These calculated values have been blurred a little, so none is exact

{"compound": "monoclinic HfO2", "space_group": "P21/c", "system": "Mg on Hf's site next to Mg on Hf's site", "method": "approximate HSE", "remark": "the host may rearrange around Mg_Hf–Mg_Hf(-1)", "transition level above valence band (-1/-2) [eV]": 1.15}
{"compound": "2H-Se₂W", "system": "Nb_W–N_Se complex", "method": "approximate HSE", "binding energy (positive if they attract) (N_Se(-1) + Nb_W(-1) → N_Se–Nb_W(-2)) [eV]": -0.59}
{"compound": "CuAu-type As₂GaIn", "system": "Va_In–S_As complex, an ordered alloy", "method": "approximate HSE", "transition level above valence band (0/-1) [eV]": 0.16}
{"compound": "CdTe", "system": "Va_Cd–Cl_Te complex", "method": "approximate HSE", "transition level below conduction band (+1/-1) [eV]": 0.77}
{"compound": "ZnTe", "space_group": "F-43m", "system": "Cl on Te's site next to a vacancy of Zn", "method": "approximate HSE", "binding energy (positive if they attract) (Cl_Te(+1) + v_Zn(-1) → Cl_Te–v_Zn(0)) [eV]": 0.75}
{"compound": "Si", "system": "hafnium diffusing interstitially, q=+1, unpaired electrons: 3", "method": "approximate r²SCAN", "remark": "If the spin changes on the way, to 1 unpaired electrons, the barrier in r2SCAN could be as low as 2.18 eV; If the spin changes on the way, to 1 unpaired electrons, the barrier in HSE06 could be as low as 2.21 eV", "migration barrier (in all three dimensions) [eV]": 2.39}
{"compound": "alpha-quartz O₂Si", "system": "C_O–Al_Si complex", "method": "approximate HSE", "remark": "Al_Si–C_O(-3) has rearranged away from the named sites; Al_Si–C_O(-3) may not be converged", "binding energy (positive if they attract) (Al_Si(-1) + C_O(-2) → Al_Si–C_O(-3)) [eV]": -1.68}
{"compound": "AsGa", "system": "Se_As–Be_Ga complex", "method": "approximate HSE", "binding energy (positive if they attract) (Be_Ga(-1) + Se_As(+1) → Be_Ga–Se_As(0)) [eV]": 0.24}
{"compound": "AlN", "system": "Zr_Al–Be_Al complex", "method": "approximate HSE", "binding energy (positive if they attract) (Be_Al(-1) + Zr_Al(+1) → Be_Al–Zr_Al(0)) [eV]": 0.75}
{"compound": "diamond (C)", "system": "O_C–O_C complex", "method": "approximate HSE", "binding energy (positive if they attract) (O_C(0) + O_C(+1) → O_C–O_C(+1)) [eV]": 4.73}
{"compound": "monoclinic ZrO2", "space_group": "P21/c", "system": "Al on Zr's site next to Si on Zr's site", "method": "approximate HSE", "remark": "the host may rearrange around Al_Zr–Si_Zr(+1)", "binding energy (positive if they attract) (Al_Zr(0) + Si_Zr(+1) → Al_Zr–Si_Zr(+1)) [eV]": 1.14}
{"compound": "bulk 2H-S₂W", "system": "carbon diffusing interstitially, q=0", "method": "approximate r²SCAN", "migration barrier (within the (0 0 1) plane) [eV]": 2.45}
{"compound": "theta-Al₂O₃", "system": "Si_Al–N_O complex", "method": "approximate HSE", "transition level above valence band (+1/0) [eV]": 1.38}
{"compound": "4H-CSi", "system": "vanadium diffusing interstitially, q=0, unpaired electrons: 1", "method": "approximate r²SCAN", "remark": "The lowest form's or the saddle's largest moves, in the smaller cell and then in HSE06, add up to over 0.8 Å, so HSE06's value is less sure", "migration barrier (within the (0 0 1) plane) [eV]": 3.18}
{"compound": "Ge", "system": "Va_Ge–N_Ge complex", "method": "approximate HSE", "binding energy (positive if they attract) (N_Ge(+1) + v_Ge(-1) → N_Ge–v_Ge(0)) [eV]": 1.87}
{"compound": "MgO", "system": "N_O–F_O complex", "method": "approximate HSE", "remark": "F_O–N_O(+4) may not be converged", "binding energy (positive if they attract) (F_O(+1) + N_O(+3) → F_O–N_O(+4)) [eV]": -0.3}